Estimates for ideal, clean interfaces

TiSi2(010) (Cmcm)/tetragonal BaSe3(001) by ML-predicted r2SCAN+rVV10 (remark: this method failed a lab check: work of separation) → work of separation 1.95 J/m²
Fm-3m TaC(100) on P-3m1 CaCd2Sb2(10-11) by ML-predicted r2SCAN+rVV10 (remark: this method failed a lab check: work of separation) → work of separation 0.8 J/m²